# Approximate values from a learned model for materials that may not exist (not simulated directly)

We ran ML-hybrid DFT (HSE06) on Th(NO4)F in Pnma and found that its electronic permittivity is 2.9.